Surrogate-model predictions (not simulated directly).

crystal; space group; theory; compression modulus [GPa]
Y4BiSe2; Cmcm; ML-r2SCAN+rVV10; 73
V6InZn; Pm-3; ML-DFT-r2SCAN; 112
MgMn2AuN; P4/mmm; ML-DFT-r2SCAN; 120
YCu4Al2; I4/mmm; ML-DFT-r2SCAN; 120
CsCuBeTe2; Pbcm; ML-r2SCAN+rVV10; 25.6
Y8P3S4; C2/m; ML-DFT-r2SCAN; 85
Ti16Nb2Cd6SiC11; P2/m; ML-DFT-r2SCAN; 144
BaSb2H24C22O10; C2/c; ML-DFT-r2SCAN; 15.9
La2GaSi3; R3; ML-DFT-r2SCAN; 79
ZrAu2Sr; P4/mmm; ML-DFT-r2SCAN; 78
AuScAs2O7; C2; ML-DFT-r2SCAN; 105
Ta3PbN2; P63/mmc; ML-DFT-r2SCAN; 184
KTc4O8; C2/m; ML-DFT-r2SCAN; 118
Ag2FeCoBr6; P21/c; ML-r2SCAN+U; 30.4
AgAu6Sn2; P3m1; ML-DFT-r2SCAN; 109
Ca2ZnSi3; Fmmm; ML-DFT-r2SCAN; 67